Task: estimate the ML-HSE06 + spin-orbit coupling result for an indium phosphide/indium phosphide heterostructure, coherently strained to (001)-oriented InP (remark: this method failed a lab check).
Answer: valence-band offset (first layer minus the second layer) 0.0 eV

Task: estimate the ML-r2SCAN+rVV10 result for double-layer MnBi2Te4 (remark: this method failed a lab check).
Answer: energy per unit area required to separate the layers 0.30 J/m^2

Q: What does ML-r2SCAN+rVV10 give for WIrTe4 [P-6m2, #187]?
A: The formation enthalpy is -0.1 eV atom⁻¹.

Task: estimate the ML model of a learned potential result for amorphous Sr0.68Ta0.25Si0.07O1.45.
Answer: density ρ 5.2 g/cm3

Task: estimate the ML-DFT (r2SCAN) result for Hf3Pb on an amorphous hafnium oxide substrate (remark: a learned potential made the glass; this method failed a lab check).
Answer: WF_eff 3.5 eV

Q: What does ML-r2SCAN+rVV10 give for tetragonal Ba4Sb2O(001) deposited on cubic sodium chloride (100) (remark: this method failed a lab check)?
A: The work per unit area to separate the interface into two free surfaces is 0.4 J/m^2.

Q: What does ML-r2SCAN+rVV10 with HSE06 band edges give for monolayer GaSe on ZrSiS (remark: this method failed a lab check)?
A: The ΦBn is 1.5 eV.

Task: estimate the ML-DFT (r2SCAN) result for Co5SrP3 [Cmcm, #63].
Answer: estimated band gap Eg 0.0 eV

Q: What does an ML model of the study of a defect (r2SCAN+rVV10, against HSE06's band edges) give for Mn on the Li site (Mn_Li) in ordered K1.5Li1.5As [R-3m, #166] (remark: further charges may be stable)?
A: The mid-gap defect formation energy in the most favourable chemical-potential limit is 0.4 eV.

Task: estimate the ML model of a dielectric-dependent hybrid + spin-orbit coupling result for a Ba0.5Pb0.5Hf0.25Ti0.75O3/InBiO3 heterostructure, coherently strained to (001)-oriented KTaO3 (remark: this method failed a lab check).
Answer: conduction-band offset (InBiO3 minus Ba0.5Pb0.5Hf0.25Ti0.75O3) 1.0 eV

Q: What does ML-r2SCAN+U give for Ti2MgO4 [Cm, #8]?
A: The me* is 3 m0.

Q: What does an ML model of a dielectric-dependent hybrid + spin-orbit coupling give for a PbSn0.25Hf0.75O3/lead hafnate heterostructure, coherently strained to (001)-oriented PbHfO3 (remark: this method failed a lab check)?
A: The conduction-band offset (PbHfO3 minus PbHf0.75Sn0.25O3) is 0.1 eV.

Task: estimate the ML-DFT (r2SCAN) result for a dilute solid solution of magnesium in bct In.
Answer: heat of solution ΔH_sol from the pure element 0.0 eV

Q: What does ML-r2SCAN with HSE06 band edges give for S on the F site (S_F) in CdF2 [Fm-3m, #225] (remark: further charges may be stable)?
A: The charge-state transition level (0/+) referenced to the VBM is 2.8 eV.

Q: What does ML-DFT (r2SCAN) give for a neutral vacancy on the Ge sublattice (V_Ge) in GaGe12 [I4/mmm, #139] (under germanium-rich conditions)?
A: The formation energy E_f is 1.5 eV.

Task: estimate the ML-r2SCAN+rVV10 with HSE06 band edges result for a trigonal magnesium bromide (0001)/rhombohedral RbLaO2(10-14) heterostructure.
Answer: valence-band offset (MgBr2 minus RbLaO2) -3.3 eV

Q: What does ML-DFT (r2SCAN) give for AuAg14Zn8Mg30Ba7 [P1, #1]?
A: The ωp is 3.0 eV.

Q: What does ML-DFT (r2SCAN) give for a dilute solid solution of ruthenium in body-centered cubic Mo?
A: The heat of solution ΔH_sol from the pure element is 0.6 eV.

Q: What does ML-DFT (r2SCAN) give for Te in Ni at 900 K?
A: The grain boundary segregation free energy is -0.9 eV.

Q: What does ML-hybrid DFT (HSE06) give for Sc2LaK3O6 [C2/m, #12]?
A: The estimated band gap Eg is 5.2 eV.

Task: estimate the ML-RPBE result for the (0001) surface plane of ZnMo3Ho2 [R-3m, #166].
Answer: energy of oxygen adsorption with the revised Perdew–Burke–Ernzerhof (RPBE) functional -1.9 eV

Q: What does ML-GW (G0W0 from r2SCAN) give for LiBO2 [C2/m, #12]?
A: The estimated band gap Eg is 9.2 eV.

Task: estimate the ML-DFT (r2SCAN) result for CoAl6Ge4O18 [P21, #4].
Answer: formation enthalpy -2.6 eV atom⁻¹

Task: estimate the ML-DFT (r2SCAN) result for TiLa4O4Se4 [C2/m, #12] (remark: without LO-TO splitting).
Answer: highest optical phonon frequency at Γ 571 cm-1